# ML estimates for possibly hypothetical materials (not first-principles results)

The (0001) face of KAgTiF<sub>6</sub> (space group P312, #149) (from the bulk band edges) was studied in ML-DFT-r2SCAN, where its ionization potential (IP) equals 5.56 eV. Within ML-DFT-r2SCAN, the (001) face of Sr<sub>3</sub>Ag<sub>3</sub>Sn (space group C2/m, #12) is found to have a workfunction of 2.82 eV. the InP/InGaP (In fraction 0.625) interface on Ge(110) was studied in ML-HSE06 with spin–orbit coupling (remark: this method failed a lab check), where its CBM of In<sub>0.625</sub>Ga<sub>0.375</sub>P relative to InP equals 0.20 eV. Ti<sub>4</sub>Nb<sub>3</sub>O (space group P-6m2, #187) was studied in ML-DFT-PBEsol, where its predicted band gap E<sub>g</sub> equals 0.00 eV. K<sub>3</sub>Cr<sub>11</sub>S<sub>18</sub> (space group P1, #1) was studied in ML-r2SCAN, with HSE06's ε∞, where its ε(0) equals 12.1. Within ML-DFT-HSE06, the (100) face of strontium tin oxide (space group P2<sub>1</sub>/c, #14) (from the bulk band edges) is found to have an ionization potential (IP) of 7.22 eV. Within ML-r2SCAN+U, the Vac<sub>O</sub>[0] defect in CoTiTa<sub>2</sub>O<sub>8</sub> (space group C2/m, #12) (at the O-rich extreme) is found to have a formation enthalpy of 5.71 eV. Within ML-DFT-r2SCAN, Sc<sub>2</sub>TiO<sub>5</sub> (space group Cmcm, #63) is found to have an ε<sub>∞</sub> of 4.44. Within ML-DFT-HSE06, Li<sub>2</sub>BaS<sub>2</sub> (space group P-3m1, #164) is found to have a predicted band gap E<sub>g</sub> of 3.66 eV. The (010) face of Co<sub>2</sub>ReN<sub>3</sub> (space group Imm2, #44) was studied in ML-DFT-r2SCAN, where its workfunction equals 4.95 eV. Within ML-DFT-r2SCAN, the Be<sub>3</sub>Sc–a-Al<sub>2</sub>O<sub>3</sub> interface (remark: a learned potential made the glass; this method failed a lab check) is found to have an effective work function of 3.48 eV. Within ML-DFT-HSE06, As<sub>27</sub>Si<sub>32</sub>S<sub>38</sub>Se<sub>3</sub> glass (remark: a learned potential made the glass) is found to have a predicted bandgap without tail states of 2.65 eV. The Ag<sub>Nb</sub> defect in Ag<sub>3</sub>NbSe<sub>2</sub>O<sub>2</sub> (space group Cmm2, #35) (Δμ at the growth limit of lowest defect ΔH<sub>f</sub>) was studied in ML-r2SCAN+rVV10 with HSE06 band edges (remark: further charges may be stable), where its defect formation energy at mid-gap equals 2.51 eV. La<sub>9</sub>MnV<sub>2</sub>N<sub>9</sub> (space group R32, #155) was studied in ML-DFT-r2SCAN, where its formation energy equals -1.31 eV per atom. The (11-20) face of Zr<sub>12</sub>Ni<sub>4</sub>C<sub>9</sub>Ga<sub>6</sub> (space group R-3m, #166) was studied in an ML model of the study of adsorption in HSE06+D4 (starting from r2SCAN's structures), where its adsorption energy ΔE_Cl calculated with HSE06+D4 equals -2.98 eV. Within ML-DFT-r2SCAN, LaPt<sub>5</sub>Hg<sub>2</sub> (space group I4/mmm, #139) is found to have a predicted band gap E<sub>g</sub> of 0.00 eV. Within ML-DFT-r2SCAN, the (001) surface of ScVO4 (space group I41/a) is found to have an ionization potential (IP) of 8.08 eV. Ag2SiS3 (space group Cmc21) was studied in ML-DFT-r2SCAN, where its κ<sub>L</sub> (avg., isotopically pure, 300 K, r2SCAN-BTE) equals 0.51 W/m·K. The (102) face of GdBi<sub>2</sub>S<sub>4</sub>I (space group P4/mmm, #123) (from the bulk band edges) was studied in ML-DFT-HSE06, where its ionization potential (IP) equals 6.16 eV. K<sub>3</sub>Li<sub>6</sub>In<sub>8</sub>Te<sub>12</sub>As<sub>2</sub>P<sub>9</sub> (space group Cm, #8) was studied in ML-DFT-PBEsol, where its compression modulus equals 26.4 GPa. The Vac<sub>Te</sub>[0] defect in Al<sub>5</sub>Ti<sub>3</sub>Te<sub>8</sub> (space group R-3m, #166) (at the Te-rich extreme) was studied in ML-DFT-r2SCAN, where its formation enthalpy equals 2.76 eV. the ErAu<sub>2</sub>–Ge(100) interface was studied in ML-r2SCAN with HSE06 band edges (remark: this method failed a lab check; 4f levels left out), where its Schottky barrier height for electrons equals 0.30 eV. Within ML-HSE06, on the structure from r2SCAN, SrMg<sub>2</sub>O<sub>3</sub> (space group C2/m, #12) is found to have an ε<sub>∞</sub> of 3.23. Within ML-r2SCAN+rVV10 with HSE06 band edges, the As<sub>Se</sub> defect in Rb<sub>2</sub>Se<sub>2</sub> (space group P-62m, #189) (remark: further charges may be stable) is found to have an ε(+1/0) − E<sub>v</sub> of 0.52 eV. Ge<sub>38</sub>Sn<sub>10</sub>Te<sub>41</sub>Se<sub>11</sub> glass was studied in ML-r2SCAN+D3 (remark: a learned potential made the glass), where its predicted bandgap without tail states equals 1.06 eV. Within ML-DFT-HSE06, Ni<sub>2</sub>O<sub>2</sub>(TeO<sub>3</sub>) (space group P2<sub>1</sub>/c, #14) is found to have a predicted band gap E<sub>g</sub> of 2.65 eV. Within ML-r2SCAN+rVV10, Sc<sub>9</sub>Y<sub>5</sub>O<sub>5</sub> (space group P4/n, #85) is found to have a compression modulus of 83 GPa. Within ML-DFT-r2SCAN, the (113) face of Sr<sub>2</sub>CuAu<sub>4</sub>Al<sub>3</sub> (space group P-4m2, #115) is found to have a workfunction of 3.57 eV. The (010) surface of Fe5SiBi (space group Cmcm) was studied in ML-BEEF-vdW, on RPBE's structures, where its H adsorption energy (BEEF-vdW) equals -0.04 eV. the Nb<sub>3</sub>Au<sub>2</sub>–β-Ga<sub>2</sub>O<sub>3</sub>(001) interface was studied in ML-r2SCAN with HSE06 band edges (remark: this method failed a lab check), where its Schottky barrier height for electrons equals 0.09 eV. magnesium metasilicate (space group P2<sub>1</sub>/c, #14) was studied in ML-DFT-r2SCAN, where its shear modulus equals 76 GPa. non-crystalline Fe<sub>41</sub>Co<sub>30</sub>B<sub>29</sub> was studied in ML-DFT-r2SCAN (remark: a learned potential made the glass), where its density (d) equals 7.56 g/cm^3.